Task: estimate the ML-r²SCAN+rVV10 result for a film of TiAl(101) on AlN(11−20) (remark: this method failed a lab check).
Answer: work of separation 2.3 J/m²

Task: estimate the ML-RPBE result for an AuP2Sn3(110) slab [I4/mmm].
Answer: adsorption energy of NH2 by RPBE 0.2 eV

Task: estimate the ML-r²SCAN+rVV10 result for BiCs2Rb4Sb [P-6m2] (remark: without LO-TO splitting).
Answer: highest zone-center phonon frequency 114 cm⁻¹

Task: estimate the ML-DFT (r2SCAN) result for H2Zn [I-42d] (temperature: 300).
Answer: mean lattice thermal conductivity with one isotope of each element at 300 K by the Boltzmann equation in r2SCAN 6 W/(m K)

Q: What does an ML model of a learned potential give for melt-quenched amorphous Ge0.18Sb0.31Se0.51?
A: The density is 5.0 g/cm³.

Q: What does ML-r²SCAN+rVV10 give for a film of Hf(0001) on AlF3(01−12) (remark: this method failed a lab check)?
A: The work of separation is 1.2 J/m².

Task: estimate the ML-DFT (r2SCAN) result for KCa12Ge4O18(SO4)2F [R-3m].
Answer: bulk modulus 89 GPa

Task: estimate the ML-r²SCAN+U result for Cu and Ge on each other's sites in Cu2GeO4 [Pnma] (charge: 0).
Answer: energy to exchange two nearby atoms 2.4 eV

Task: estimate the ML-hybrid DFT (HSE06) result for a GeInS5Ta(111) slab [Pa-3] (from the bulk band edges).
Answer: ionization potential 6.2 eV

Q: What does ML-r²SCAN and r²SCAN+rVV10 give for CsO7Se2V [Pnma]?
A: The static dielectric constant is 9.

Task: estimate the ML-r²SCAN with HSE06 band edges result for the point defect Ni_Mg in Ge3Mg2O8 [C2/m] (remark: further charges may be stable).
Answer: transition level above valence band (0/-1) 5.2 eV

Q: What does ML-r²SCAN+rVV10 with HSE06 band edges give for a film of Cu(111) on BiOCl(001)?
A: The electron barrier is 0.0 eV.

Q: What does ML-DFT (r2SCAN) give for Ga2MoO6 [Pbcn]?
A: The mean linear thermal expansion at 300 K is 9 ppm/K.

Task: estimate the ML-HSE06 with spin–orbit coupling result for the In0.6875Al0.125Ga0.1875P/In0.9375Ga0.0625P heterojunction on a (001) In0.875Al0.125As substrate (remark: this method failed a lab check).
Answer: hole barrier from the first layer into the second 0.0 eV

Task: estimate the ML-r²SCAN+rVV10 result for InCr5Se8 [C2/m].
Answer: mean lattice thermal conductivity with one isotope of each element at 300 K by the Boltzmann equation in r2SCAN 1.6 W/(m K)

Q: What does ML-DFT (r2SCAN) give for Al5S12Y3 [Ia-3d]?
A: The mean lattice thermal conductivity with one isotope of each element at 300 K by the Boltzmann equation in r2SCAN is 3 W/(m K).

Q: What does ML-DFT (r2SCAN) give for crystalline MoNbN2/a-ZrO2, with 4.5 interfacial O atoms per nm² (remark: a learned potential made the glass; this method failed a lab check)?
A: The effective work function is 4.8 eV.

Task: estimate the ML-r²SCAN+rVV10 result for the GeAs2S6 bilayer (remark: this method failed a lab check).
Answer: work of separation 0.26 J/m²

Task: estimate the ML-DFT (r2SCAN) result for As2FeNiSc [Ima2].
Answer: bulk modulus 113 GPa

Q: What does ML-r²SCAN+U and HSE06 give for Cu2Mg11O13 [P-1]?
A: The electronic permittivity is 3.3.

Q: What does ML-r²SCAN+rVV10 give for melt-quenched amorphous hafnium lanthanum oxynitride (La/(Hf+La) = 0.43, N/(N+O) = 0.07) (remark: a learned potential made the glass)?
A: The Young's modulus is 109 GPa.

Q: What does ML-DFT (r2SCAN) give for CuGd2KMo4O16 [P2_1/c]?
A: The shear modulus is 28 GPa.

Q: What does ML-DFT (r2SCAN) give for the neutral point defect Va_Si in Ir7Mg6Si16 [Fm-3m] (Si-rich limit)?
A: The formation energy is 0.7 eV.

Task: estimate the ML-DFT (r2SCAN) result for In11La2Mn15 [Cm].
Answer: predicted band gap 0.0 eV

Q: What does ML-DFT (r2SCAN) give for AgCeRbSe3 [Cmcm]?
A: The electronic permittivity by r2SCAN is 7.1.

Q: What does ML-r²SCAN+rVV10 with HSE06 band edges give for P63/mmc Ti3AlC2(0001) on R-3m Ba2NF(10-14) (remark: this method failed a lab check)?
A: The electron barrier is 0.2 eV.

Q: What does ML-DFT (r2SCAN) give for In5LaSr4 [P4/mmm]?
A: The formation energy is -0.6 eV per atom.

Task: estimate the ML-DFT (r2SCAN) result for SbV/a-Al2O3 (remark: a learned potential made the glass).
Answer: unrelaxed work of separation 0.3 J/m²

Task: estimate the ML model of a dielectric-dependent hybrid with spin–orbit coupling result for the NaSbO3/BaTiO3 heterojunction on a (001) KTaO3 substrate (remark: this method failed a lab check).
Answer: electron barrier from the first layer into the second 1.2 eV

Q: What does ML-r²SCAN+rVV10 give for amorphous Si50Li34Y16 oxide (remark: a learned potential made the glass)?
A: The Young's modulus is 78 GPa.

Q: What does an ML model of a dielectric-dependent hybrid with spin–orbit coupling give for Ba0.5Pb0.5SnO3/SrZr0.5Ti0.5O3 on SrTiO3(001) (remark: this method failed a lab check)?
A: The hole barrier from the first layer into the second is 0.4 eV.

Task: estimate the ML-r²SCAN+rVV10 result for melt-quenched amorphous yttrium hafnium oxynitride (Hf/(Y+Hf) = 0.4, N/(N+O) = 0.28) (remark: a learned potential made the glass).
Answer: Young's modulus 123 GPa